Surrogate-model predictions

Task: estimate the estimated r2SCAN+rVV10 result for tin (101) [I4_1/amd] on gallium arsenide (110) [F-43m] (remark: this method failed a lab check: work of separation).
Answer: work of separation 0.83 J/m^2

Q: What does estimated r2SCAN+rVV10 give for PrMg (110) [Pm-3m] on ScNi2 (110) [Fd-3m]?
A: The work of separation is 2.99 J/m^2.

Task: estimate the estimated r2SCAN+rVV10 result for thorium monotelluride (100) [Pm-3m] on PrCd (111) [Pm-3m].
Answer: work of separation 2.21 J/m^2

Q: What does estimated r2SCAN+rVV10 give for CuAu (101)/ruthenium diboride (110) (remark: this method has passed no lab check, and failed one on pairs that react)?
A: The work of separation is 2.93 J/m^2.

Q: What does estimated r2SCAN+rVV10 give for tantalum (100) [Im-3m] on Ag2BaSnSe4 (001) [I222] (remark: this method failed a lab check: work of separation)?
A: The work of separation is 2.58 J/m^2.

Task: estimate the estimated r2SCAN+rVV10 result for ZrPtGe (001) [Pnma] on V3Sn (111) [Pm-3n].
Answer: work of separation 4.19 J/m^2

Task: estimate the estimated r2SCAN+rVV10 result for Pbcn W2C(010) on Fm-3m ZrO2(110) (remark: this method failed a lab check: work of separation).
Answer: work of separation 2.66 J/m^2

Q: What does estimated r2SCAN+rVV10 give for barium triselenide (100) [P-42_1m] on indium phosphide (111)A [F-43m]?
A: The work of separation is 1.01 J/m^2.

Task: estimate the estimated r2SCAN+rVV10 result for silver tetrafluoroaurate (110) [I4/mcm] on tin telluride (110) [Fm-3m].
Answer: work of separation 0.96 J/m^2

Task: estimate the estimated r2SCAN+rVV10 result for Fm-3m TaN(100) on P-6m2 LiPd(10-10).
Answer: work of separation 2.21 J/m^2

Task: estimate the estimated r2SCAN+rVV10 result for AlO2H (100) [Pnma] on InGa3N4 (010) [Cm] [wurtzite (11-20)].
Answer: work of separation 1.11 J/m^2

Q: What does estimated r2SCAN+rVV10 give for BaPd (010) [Cmcm] on Ta2AlC (0001) [P6_3/mmc]?
A: The work of separation is 1.5 J/m^2.